Estimates for ideal, clean interfaces

| formula | method | work of separation [J/m²] |
|---|---|---|
| hexagonal La (0001)/NiAs (10-10) junction | ML-r²SCAN+rVV10 | 2.88 |